{"formula": "PrPt2(100) on a LiAlGe(110) substrate", "xc": "ML-r2SCAN+rVV10 with HSE06 band edges", "remark": "this method failed a lab check; 4f levels left out", "electron barrier [eV]": 0.34}
{"formula": "Sn(100) on a Bi4O7(010) substrate", "xc": "ML-r2SCAN+rVV10 with HSE06 band edges", "remark": "this method failed a lab check", "electron barrier [eV]": 0.52}
{"formula": "Fd-3m NdPt2(111) on P4/nmm WO3(001)", "xc": "ML-r2SCAN+rVV10 with HSE06 band edges", "remark": "this method failed a lab check; 4f levels left out", "electron barrier [eV]": -0.93}
{"formula": "Pm-3m PdCu3(100) on I41/a HfGeO4(001)", "xc": "ML-r2SCAN+rVV10 with HSE06 band edges", "remark": "this method failed a lab check", "electron barrier [eV]": 1.75}
{"formula": "hexagonal C(0001) on a ThOTe(001) substrate", "xc": "ML-r2SCAN+rVV10 with HSE06 band edges", "remark": "this method failed a lab check", "electron barrier [eV]": -0.03}
{"formula": "Cmce CoGe2(111) on Fm-3m KBr(100)", "xc": "ML-r2SCAN+rVV10 with HSE06 band edges", "remark": "this method failed a lab check", "electron barrier [eV]": 2.80}
{"formula": "P6222 NbGe2(10-10) on I-4 Cu2ZnSnSe4(100)", "xc": "ML-r2SCAN+rVV10 with HSE06 band edges", "remark": "this method failed a lab check", "electron barrier [eV]": 0.15}
{"formula": "LaB6(111) on an AgScO2(01-12) substrate", "xc": "ML-r2SCAN+rVV10 with HSE06 band edges", "remark": "this method failed a lab check", "electron barrier [eV]": 0.99}
{"formula": "CuAl2(211) on a MgGeAs2(110) substrate", "xc": "ML-r2SCAN+rVV10 with HSE06 band edges", "remark": "this method failed a lab check", "electron barrier [eV]": 0.66}
{"formula": "ScB2(10-11) on a MgTi2O5(001) substrate", "xc": "ML-r2SCAN+rVV10 with HSE06 band edges", "remark": "this method failed a lab check", "electron barrier [eV]": 0.53}
{"formula": "Cs(110) on a cubic HfO2(111) substrate", "xc": "ML-r2SCAN+rVV10 with HSE06 band edges", "remark": "this method failed a lab check", "electron barrier [eV]": 0.24}
{"formula": "Pm-3m TiIr3(110) on Fd-3m Y2Ti2O7(100)", "xc": "ML-r2SCAN+rVV10 with HSE06 band edges", "remark": "this method failed a lab check", "electron barrier [eV]": 0.94}
{"formula": "Ti8C5(0001) on a LaOCl(001) substrate", "xc": "ML-r2SCAN+rVV10 with HSE06 band edges", "remark": "this method failed a lab check", "electron barrier [eV]": 1.07}
{"formula": "Pm-3m TmTl(100) on Fd-3m Ge(100)", "xc": "ML-r2SCAN+rVV10 with HSE06 band edges", "remark": "this method failed a lab check; 4f levels left out", "electron barrier [eV]": 0.52}
{"formula": "Na(100) on a CuNbO3(110) substrate", "xc": "ML-r2SCAN+rVV10 with HSE06 band edges", "remark": "this method failed a lab check", "electron barrier [eV]": 0.17}
{"formula": "Pd5B2(100) on a SrCN2(01-12) substrate", "xc": "ML-r2SCAN+rVV10 with HSE06 band edges", "remark": "this method failed a lab check", "electron barrier [eV]": 2.17}
{"formula": "LuMg(110) on a NdAlO3(11-20) substrate", "xc": "ML-r2SCAN+rVV10 with HSE06 band edges", "remark": "this method failed a lab check; 4f levels left out", "electron barrier [eV]": 1.02}
{"formula": "I4/m Nb5Te4(110) on Cm AlGa3N4(010) [wurtzite (11-20)]", "xc": "ML-r2SCAN+rVV10 with HSE06 band edges", "remark": "this method failed a lab check", "electron barrier [eV]": 1.47}
{"formula": "Fm-3m TaN(100) on Fm-3m NiO(100)", "xc": "ML-r2SCAN+rVV10 with HSE06 band edges", "remark": "this method failed a lab check", "electron barrier [eV]": 2.05}
{"formula": "Ta2Ni(101) on a CdF2(111) substrate", "xc": "ML-r2SCAN+rVV10 with HSE06 band edges", "remark": "this method failed a lab check", "electron barrier [eV]": 0.22}
{"formula": "Fd-3m Fe3O4(100) on F-43m ZnS(110)", "xc": "ML-r2SCAN+rVV10 with HSE06 band edges", "remark": "this method failed a lab check", "electron barrier [eV]": 1.38}
{"formula": "δ-NbN(100) on a TlInTe2(110) substrate", "xc": "ML-r2SCAN+rVV10 with HSE06 band edges", "remark": "this method failed a lab check", "electron barrier [eV]": -0.13}
{"formula": "ZrTe2(0001) on a SrAu2O4(101) substrate", "xc": "ML-r2SCAN+rVV10 with HSE06 band edges", "remark": "this method failed a lab check", "electron barrier [eV]": 1.57}
{"formula": "ZrSi2(021) on a BaCu4S3(010) substrate", "xc": "ML-r2SCAN+rVV10 with HSE06 band edges", "remark": "this method failed a lab check", "electron barrier [eV]": 0.26}
{"formula": "Ti3O(0001) on an AgI(110) substrate", "xc": "ML-r2SCAN+rVV10 with HSE06 band edges", "remark": "this method failed a lab check", "electron barrier [eV]": 0.34}
{"formula": "Pm-3m NbIr3(110) on P-4m2 GaInAs2(112) [zincblende (110)]", "xc": "ML-r2SCAN+rVV10 with HSE06 band edges", "remark": "this method failed a lab check", "electron barrier [eV]": 0.08}
{"formula": "Ta5Ge3(211) on a hexagonal MoTe2(0001) substrate", "xc": "ML-r2SCAN+rVV10 with HSE06 band edges", "remark": "this method failed a lab check", "electron barrier [eV]": 0.39}
{"formula": "HfH2(112) on a MgGeO3(010) substrate", "xc": "ML-r2SCAN+rVV10 with HSE06 band edges", "remark": "this method failed a lab check", "electron barrier [eV]": 0.36}
{"formula": "Cs(100) on a SiGe(110) substrate", "xc": "ML-r2SCAN+rVV10 with HSE06 band edges", "remark": "this method failed a lab check", "electron barrier [eV]": 0.81}
{"formula": "ThRh3(100) on a Bi12SiO20(110) substrate", "xc": "ML-r2SCAN+rVV10 with HSE06 band edges", "remark": "this method failed a lab check", "electron barrier [eV]": 1.22}
{"formula": "TiSi(210) on a MgB4(100) substrate", "xc": "ML-r2SCAN+rVV10 with HSE06 band edges", "remark": "this method failed a lab check", "electron barrier [eV]": 1.01}
{"formula": "MoB(001) on a Bi2Se3(0001) substrate", "xc": "ML-r2SCAN+rVV10 with HSE06 band edges", "remark": "this method failed a lab check", "electron barrier [eV]": -0.85}